These calculated values have been blurred a little, so none is exact

Crystal  Symmetry  Case  Functional  Remark  Result
ZrSiO$_4$  I4$_1$/amd  defect pair of the oxygen vacancy and hydrogen in an interstitial position  approximate HSE06  -  binding energy (positive if they attract) (v_O(-1) + H_i(-1) → v_O–H_i(-2)) 1.4 eV
beta-Si$_3$N$_4$  P6$_3$/m  defect pair of an oxygen-for-nitrogen substitution and a phosphorus-for-silicon substitution  approximate HSE06  some electrons of O_N–P_Si(-4) may be the host's own; O_N–P_Si(-4) may not be converged; the host may rearrange around O_N(-3); some electrons of O_N(-3) may be the host's own; some electrons of P_Si(-3) may be the host's own  binding energy (positive if they attract) (Fermi level at the conduction band's bottom) 0.05 eV
2H-AlN  -  defect pair of a beryllium-for-aluminum substitution and a scandium-for-aluminum substitution  approximate HSE06  -  binding energy (positive if they attract) (Be_Al(0) + Sc_Al(0) → Be_Al–Sc_Al(0)) -0.17 eV
ordered Hf$_{0.5}$Zr$_{0.5}$O$_2$  Pc  defect pair of a lanthanum-for-zirconium substitution and a strontium-for-hafnium substitution, ordered alloy structure  approximate HSE06  the host may rearrange around La_Zr–Sr_Hf(+2); the host may rearrange around Sr_Hf(+2)  binding energy (positive if they attract) (La_Zr(0) + Sr_Hf(+2) → La_Zr–Sr_Hf(+2)) 0.11 eV
diamond cubic Si  Fd$\bar{3}$m  defect pair of substitutional aluminum and substitutional platinum  approximate HSE06  -  binding energy (positive if they attract) (Al_Si(-1) + Pt_Si(+2) → Al_Si–Pt_Si(+1)) 1.23 eV
wurtzite GaN  -  defect pair of a beryllium-for-gallium substitution and a calcium-for-gallium substitution  approximate HSE06  -  binding energy (positive if they attract) (Be_Ga(-1) + Ca_Ga(0) → Be_Ga–Ca_Ga(-1)) 0.71 eV
α-quartz SiO2  P3221  vacancy of O next to a vacancy of O  approximate HSE06  -  binding energy (positive if they attract) (v_O(0) + v_O(0) → v_O–v_O(0)) 0.5 eV
zinc-blende GaAs  F-43m  Zn on Ga's site next to a vacancy of Ga  approximate HSE06  the host may rearrange around Zn_Ga–v_Ga(-1); Zn_Ga–v_Ga can rearrange into a lower defect; v_Ga can rearrange into a lower defect  binding energy (positive if they attract) (Zn_Ga(-1) + v_Ga(0) → Zn_Ga–v_Ga(-1)) -0.17 eV
2H-MoS$_2$  -  defect pair of an oxygen-for-sulfur substitution and a tantalum-for-molybdenum substitution  approximate HSE06  -  binding energy (positive if they attract) (O_S(0) + Ta_Mo(-1) → O_S–Ta_Mo(-1)) -0.29 eV
bixbyite Y$_2$O$_3$  -  defect pair of a calcium-for-yttrium substitution and the oxygen vacancy  approximate HSE06  -  binding energy (positive if they attract) (Ca_Y(-1) + v_O(+2) → Ca_Y–v_O(+1)) 1.06 eV
bixbyite In$_2$O$_3$  -  defect pair of a magnesium-for-indium substitution and a magnesium-for-indium substitution  approximate HSE06  the host may rearrange around Mg_In–Mg_In(+1); the host may rearrange around Mg_In(+1)  binding energy (positive if they attract) (Fermi level at the host's own trapped hole's level) 1.03 eV
alpha-Al$_2$O$_3$  R$\bar{3}$c  defect pair of a calcium-for-aluminum substitution and a hafnium-for-aluminum substitution  approximate HSE06  -  binding energy (positive if they attract) (between neutral defects) 6.36 eV
rhombohedral LaAlO$_3$  -  defect pair of a strontium-for-lanthanum substitution and the aluminum vacancy  approximate HSE06  the host may rearrange around Sr_La–v_Al(+1); a lower state of Sr_La–v_Al(+1) may be missing; the host may rearrange around v_Al(+2); a lower state of v_Al(+2) may be missing  binding energy (positive if they attract) (Sr_La(-1) + v_Al(+2) → Sr_La–v_Al(+1)) 1.1 eV
monoclinic HfO2  P21/c  In on Hf's site next to interstitial F  approximate HSE06  In_Hf–F_i(0) can rearrange into a lower defect; the host may rearrange around In_Hf–F_i(0); In_Hf–F_i can rearrange into a lower defect; the host may rearrange around F_i(0); F_i can rearrange into a lower defect  binding energy (positive if they attract) (between neutral defects) 1.23 eV
ZB InP  -  defect pair of a beryllium-for-indium substitution and a magnesium-for-indium substitution  approximate HSE06  -  binding energy (positive if they attract) (between neutral defects) -0.4 eV
zincblende GaP  -  defect pair of a tellurium-for-phosphorus substitution and the gallium vacancy  approximate HSE06  v_Ga can rearrange into a lower defect  binding energy (positive if they attract) (between neutral defects) 2.75 eV